Neural-network predictions

When Ti2NiGe8IrRh2 [C2/m] is calculated with ML-DFT (r2SCAN), the spin-orbit-corrected formation energy per atom is -0.38 eV/atom.
We ran ML-DFT (r2SCAN) on Au18Cu2Pa3HfSr9 [I4/mmm] and found that its imaginary dielectric function ε_2 (interband only) at 5 eV is 6.10.
When Fe2Ni4Sb [Amm2] is calculated with ML-DFT (r2SCAN), the highest magnetic moment on any atom is 3.03 Bohr magnetons.
When La6UO12 [R-3] is calculated with ML-DFT (r2SCAN), the equivalent Debye temperature for the first phonon frequency moment is 527 K.
We ran ML-DFT (r2SCAN) on PrZn2Ga2 [I4/mmm] and found that its specific heat at constant volume at 298 K is 0.291 J/(g K).
We ran ML-DFT (r2SCAN) on Ga12Ta2Hf5 [P6/mmm] and found that its average interband contribution to Im(ε) in the 800–2500 nm range is 40.3.
When NiCa25S24 [Immm] is calculated with ML-r2SCAN+rVV10, the vibrational Helmholtz energy A_vib at 50 K is 36.8 meV per atom.
When P63/mmc Ti2AlN(0001) on P21/m Zn3Mo2O9(001) is calculated with ML-r2SCAN+rVV10 with HSE06 band edges (remark: this method failed a lab check), the p-type Schottky barrier height is 3.45 eV.
When Al3Ti5Ba [P6_3/mcm] is calculated with ML-DFT (r2SCAN), the Θ_D is 423 K.
We ran ML-DFT (r2SCAN) on Bi2K4P2S5O3 [P-1] and found that its energy separation to the next conduction band is 0.29 eV.
When MgB12N2 [Imma] is calculated with ML-DFT (r2SCAN), the predicted derivative of the smallest direct gap with respect to ln V is 0.03 eV.
We ran ML-r2SCAN+rVV10 on AsPoBr [P6_3mc] and found that its energy separation to the next conduction band is 0.66 eV.
We ran ML-DFT (r2SCAN) on amorphous Co60Ni36Zr4 (remark: a learned potential made the glass) and found that its average bond length is 2.516 Å.
When Sc6OIn5 [Cmmm] is calculated with ML-DFT (r2SCAN), the unscreened plasma energy (minimum over polarisation directions) is 2.42 eV.
We ran ML-DFT (r2SCAN) on BaCa6O17As4 [R-3m] and found that its vibrational Helmholtz energy A_vib at 200 K is 54.6 meV per atom.
We ran ML-r2SCAN+rVV10 on MgO(100) covered by InTe(110) and found that its interface dipole barrier is 0.35 eV.